ML-r²SCAN gives Ba$_3$La$_2$Sb$_4$ (space group P4$_1$) a phonon contribution to the Helmholtz free energy (T = 298 K) of -71 meV atom⁻¹.
ML-r²SCAN predicts that CsCuZrF$_7$ (space group Cmcm) has a phonon contribution to the Helmholtz free energy (T = 298 K) of 2 meV atom⁻¹.
ML-r²SCAN predicts that Rb$_3$(NH$_3$)$_4$F$_3$ (space group I$\bar{4}$3d) has a phonon contribution to the Helmholtz free energy (T = 298 K) of 164 meV atom⁻¹.
ML-r2SCAN+rVV10 predicts that Ba$_2$SiTe$_2$O$_2$ (space group P2$_1$/m) has a phonon contribution to the Helmholtz free energy (T = 298 K) of -17 meV atom⁻¹.
ML-r2SCAN+rVV10 predicts that TlBiO$_2$ (space group C2/c) has a phonon contribution to the Helmholtz free energy (T = 298 K) of -21 meV atom⁻¹.
ML-r²SCAN gives Sr$_3$Ta$_2$O$_8$ (space group C2/c) a phonon contribution to the Helmholtz free energy (T = 298 K) of 28 meV atom⁻¹.
ML-r²SCAN gives Ag$_2$Ca$_2$TeO$_6$ (space group C2/m) a phonon contribution to the Helmholtz free energy (T = 298 K) of 23 meV atom⁻¹.
ML-r2SCAN+rVV10 gives Si$_2$O$_3$S (space group Cm) a phonon contribution to the Helmholtz free energy (T = 298 K) of 67 meV atom⁻¹.
ML-r²SCAN gives KRbThF$_6$ (space group P$\bar{3}$) a phonon contribution to the Helmholtz free energy (T = 298 K) of -11 meV atom⁻¹.
ML-r²SCAN gives SiV$_4$O$_{12}$ (space group C2) a phonon contribution to the Helmholtz free energy (T = 298 K) of 55 meV atom⁻¹.
ML-r²SCAN gives Er$_3$CoSn$_3$Si$_2$ (space group P$\bar{6}$2m) a phonon contribution to the Helmholtz free energy (T = 298 K) of -35 meV atom⁻¹.
ML-r²SCAN gives LiMgAs (space group P4/nmm) a phonon contribution to the Helmholtz free energy (T = 298 K) of 1 meV atom⁻¹.